Estimates, from a fitted model

For the model, Ag₃Fe₅O₉ gets an ML-estimated hardness of 1.65 GPa.
In Nd₀.₈₇Y₀.₁₃, ML-estimated hardness is 0.58 GPa.
B₄C₃ is characterized by a room-temperature ML-estimated Vickers hardness of 12.7 GPa.
For the model, Rb5Te3 gets an ML-estimated microhardness of 0.88 GPa.
RbGe₂S₆ (RT): ML-estimated microhardness = 1.45 GPa
K₄Tl₉BiTe₈ | ML-estimated hardness H | 0.71 gigapascals
Q: What is the ML-estimated hardness of CaCu₃Ti₄Se₁₂?
A: 1.79 GPa.